To the reader: each result here is what a machine-learned model estimates the named functional would give, not a calculation or measurement. Some random noise has been added.

According to surrogate r2SCAN, the interfacial dopant segregation energy for one Ru atom in an interstitial position at the Si(001) face beneath a layer of amorphous Mg0.8Al0.2O1.1 (remark: an idealized interface; a learned potential made the glass) equals -0.23 eV.
With surrogate r2SCAN, the segregation energy (best interface site versus semiconductor bulk, negative values favour pile-up) for the amorphous Tm0.9Zn0.1O1.45/Ge(001) interface with the Ti interstitial (remark: an idealized interface; a learned potential made the glass) is -8.1 eV.
Entry for a substitutional In atom in the interfacial region of amorphous La0.8Si0.2O1.6/Si(001) (remark: an idealized interface; a learned potential made the glass): surrogate r2SCAN interface segregation energy = -0.16 eV.
Surrogate r2SCAN predicts the segregation energy for the Lu/Si(001) interface with substitutional Ga (remark: an idealized interface) to be -1.1 eV.
